Estimates, from a fitted model

For each compound: ML-estimated Debye temperature [K]; ML-estimated atomic volume [Å³/atom]; ML-estimated incompressibility [GPa]; ML-estimated room-temperature thermal conductivity [W/(m K)]; ML-estimated ΔH_f [eV/atom]
Cr₁.₉₁GeB₀.₀₉C is 484 11.21 180 15.8 -0.15
LiRu4Cu3O12 is 516 9.93 220 7.4 -1.1
Cr₀.₉₈Rh₀.₀₂AgSe₂ is 172 20.7 58 0.52 -0.52
CePt₂B₂C (I4/mmm) is 351 13.19 200 14.9 -0.66
KNi₂As₂ is 213 19.91 40 12.2 -0.43
SnMoAs2 is 299 19.75 90 7.8 -0.19
PrNiPb is 208 22.5 78 6.6 -0.52
Sn3Se3Ni2 is 246 20.8 77 12.4 -0.38
FeP4S8 is 261 21.3 25 3.52 -0.34
LuCd2Ge (Fm-3m) is 236 21.3 73 23.9 -0.43
GaP₀.₇₅Sb₀.₂₅ is 381 22.1 79 15.0 -0.42
Y₀.₀₆Lu₀.₉₄Au₃Al₇ is 330 17.47 110 22.3 -0.48
RbLa₂RuO₆ is 309 15.32 90 1.77 -2.6
Be₀.₂₂Zn₀.₇₈ is 386 13.54 80 74 -0.01
SmBiTe is 195 29.9 63 12.5 -1.2
CeZn₄Pd (F-43m) is 265 17.77 90 19.3 -0.47
H₂SbIr is 262 12.49 90 18.4 -0.11
Ca0.1Ba0.9Co1.96As2 (I4/mmm) is 299 19.71 68 12.5 -0.64
Cu₂.₉₂Ag₀.₀₈SbSe₄ is 235 22.7 62 2.29 -0.22
CdPdTa is 263 17.14 160 30.2 -0.21
LiBa₄B₂.₂Fe₀.₈N₆ is 279 17.45 65 1.74 -1.0
EuFe is 181 25.4 33 4.00 0.01
Y3B2 (C2/m) is 317 21.0 70 12.5 -0.41
ZrSe0.6S1.4 is 254 23.4 38 6.1 -1.7